# Predictions of a model fitted to DFT

Crystal; Space group; Case; Theory; Remark; Result
NaCl(100) [Fm-3m] with a FePd(001) [P4/mmm] overlayer; -; -; ML-r²SCAN+rVV10; this method failed a lab check; work of separation 0.5 J/m²
amorphous Al55Sr45 oxide; -; -; ML-r²SCAN; a learned potential made the glass; static dielectric constant 10
orthorhombic N2NiSc4(130) surface; Cmcm; -; ML-RPBE; -; adsorption energy of H by RPBE -1.0 eV
In0.5Ga0.5As0.9375Sb0.0625/In0.125Ga0.875Sb on GaAs(110); -; -; ML-HSE06 with spin–orbit coupling; this method failed a lab check; hole barrier from the first layer into the second -0.9 eV
YBi7Si8O28; C2; -; ML-r²SCAN; -; predicted band gap 3.6 eV
SrTa2ON2; P-3m1; (01-13) surface; ML-r²SCAN; -; work function 2.6 eV
In0.625Al0.25Ga0.125As/In0.1875Al0.8125As0.4375Sb0.5625, pseudomorphic on GaSb(001); -; -; ML-HSE06 with spin–orbit coupling; this method failed a lab check; electron barrier from the first layer into the second 0.9 eV
tetragonal Br4Cs2I2Th(101) surface; I4/mmm; -; ML-r²SCAN+rVV10; -; surface energy 0.2 J/m²
monoclinic AlCa2MgS8ScSi; P2_1/m; -; ML-r²SCAN; -; bulk modulus 52 GPa
a-Si-Al-Sc-O (cation ratio Si:Al:Sc = 49:46:5); -; -; ML-HSE06; a learned potential made the glass; predicted gap with tail states 5.7 eV
monoclinic Hf2S5Se; Pm; -; ML-r²SCAN+rVV10; without LO-TO splitting; highest zone-center phonon 508 cm⁻¹
trigonal HSi(0001) surface; P-3m1; from the bulk band edges; ML-r²SCAN+rVV10; -; ionization energy 5.2 eV
MgS/Al0.75Ga0.25As0.125P0.875, pseudomorphic on GaAs0.125P0.875(001); -; -; ML-HSE06 with spin–orbit coupling; this method failed a lab check; hole barrier from the first layer into the second -1.8 eV
tetragonal Mn5Pd4Sn; P4/mmm; -; ML-r²SCAN; -; shear modulus 55 GPa
amorphous gallium-tellurium-selenium (16 at.% Ga, 49 at.% Te and 35 at.% Se); -; -; an ML model of a learned potential; -; density 5.2 g/cm³
Te(10-10) [P3_121]/NiBr2(0001) [R-3m] interface; -; -; ML-r²SCAN+rVV10 with HSE06 band edges; -; valence offset (film less substrate) 2.3 eV